# Properties predicted by machine learning for real and hypothetical materials (not calculations)

Calculations on InAl6Rh (space group C2/m, no. 12) with ML-r2SCAN meta-GGA yield a density of states at the Fermi energy including spin-orbit interaction of 0.31 per eV per atom.